Properties predicted by machine learning for materials that may not exist (not simulated directly).

FeF<sub>2</sub> (iron(II) fluoride) (Pa-3)
functional: ML-r2SCAN+U
vibrational contribution to the free energy at 200 K: 36 meV per atom